Surrogate-model predictions

With ML-HSE06 hybrid DFT, we obtain for N on O's site next to interstitial Ni in monoclinic HfO2 [P21/c] (remark: shallow levels aren't counted) a trap depth E$_c$ − E$_t$ (3−/2−) of 0.03 eV.